Properties predicted by machine learning for possibly hypothetical materials (not first-principles results):

Q: What does ML-r2SCAN give for tetragonal Ti2IrGa intermetallic (P-4m2, tetragonal)?
A: The inverse volume compressibility is 178 GPa.

Q: What does ML-r2SCAN+U give for rhombohedral Au8 Ca2 Ni4 O24 Zn3 (R3m, rhombohedral)?
A: The inverse volume compressibility is 132 GPa.

Task: estimate the ML-r2SCAN result for cubic Ni2FeRu intermetallic (Fm-3m, cubic).
Answer: inverse volume compressibility 214 GPa

Q: What does ML-r2SCAN+rVV10 give for orthorhombic ordered Sr2Mg0.5Cd0.5AsP (Cmc21, orthorhombic)?
A: The inverse volume compressibility is 47 GPa.

Q: What does ML-r2SCAN give for Cu2PO4 (P-1)?
A: The inverse volume compressibility is 76 GPa.

Task: estimate the ML-r2SCAN result for U3Pd4Bi4 (I-42m).
Answer: inverse volume compressibility 84 GPa

Q: What does ML-r2SCAN give for TaPtCr4 (F-43m)?
A: The inverse volume compressibility is 239 GPa.

Task: estimate the ML-r2SCAN+rVV10 result for C12H14O16Pd3 (P-1).
Answer: inverse volume compressibility 17 GPa

Task: estimate the ML-r2SCAN result for rhombohedral neodymium scandium cobalt antimonide (Nd10Sc5CoSb3) (R3m, rhombohedral).
Answer: inverse volume compressibility 47 GPa

Q: What does ML-r2SCAN give for orthorhombic H2 Li2 Te1 (Immm, orthorhombic)?
A: The inverse volume compressibility is 14 GPa.

Task: estimate the ML-r2SCAN result for orthorhombic rhodium potassium nickel germanide (Rh2KNi3Ge4) (Ibam, orthorhombic).
Answer: inverse volume compressibility 80 GPa

Task: estimate the ML-r2SCAN result for tetragonal ordered RhIn0.8Al0.2 (P4/mmm, tetragonal).
Answer: inverse volume compressibility 178 GPa

Task: estimate the ML-r2SCAN result for tetragonal yttrium iron zinc boride (Y2Fe2Zn2B) (I-4m2, tetragonal).
Answer: inverse volume compressibility 85 GPa

Q: What does ML-r2SCAN give for rhombohedral Al3 Ca1 Ge4 (R-3m, rhombohedral)?
A: The inverse volume compressibility is 63 GPa.

Q: What does ML-r2SCAN give for hexagonal samarium rhodium arsenide (SmRhAs) (P63/mmc, hexagonal)?
A: The inverse volume compressibility is 116 GPa.

Q: What does ML-r2SCAN give for tetragonal GaCoMoIr intermetallic (P4/mmm, tetragonal)?
A: The inverse volume compressibility is 236 GPa.